Machine-learning estimates for materials that may not exist (not calculations).

hexagonal Y7Zr2Te7Pd14Pt (P63/mmc) was studied in ML-r2SCAN, where its stiffness matrix element C44 equals 37.8 GPa.
orthorhombic Ca2Al2O5 (dicalcium aluminate) (Pmna) was studied in ML-r2SCAN, where its stiffness matrix element C44 equals 79.0 GPa.
Hg3AsS4Cl (P63mc) was studied in ML-r2SCAN, where its stiffness matrix element C44 equals 9.1 GPa.
monoclinic NiRhPd4 (C2/m) was studied in ML-r2SCAN, where its stiffness matrix element C44 equals 87.0 GPa.
Ti2Rh9Sn (P4/mmm) was studied in ML-r2SCAN, where its stiffness matrix element C44 equals 154.0 GPa.
Within ML-r2SCAN, hexagonal TiAgAl6 (P-6m2) is found to have a stiffness matrix element C44 of 48.6 GPa.
Within ML-r2SCAN, cubic Hf2AgIr (Fm-3m) is found to have a stiffness matrix element C44 of 60.1 GPa.
Within ML-r2SCAN, orthorhombic MnRh5Zr6 (Immm) is found to have a stiffness matrix element C44 of 47.5 GPa.
Within ML-r2SCAN, trigonal BaB3Te2N5 (P-3) is found to have a stiffness matrix element C44 of 0.8 GPa.
Within ML-r2SCAN, tetragonal Ag2FeGa9 (P4/mmm) is found to have a stiffness matrix element C44 of 24.8 GPa.
triclinic W2Mo13 (P-1) was studied in ML-r2SCAN, where its stiffness matrix element C44 equals 126.7 GPa.
Within ML-r2SCAN, Na2TiGeO5 (P4/nmm) is found to have a stiffness matrix element C44 of 41.5 GPa.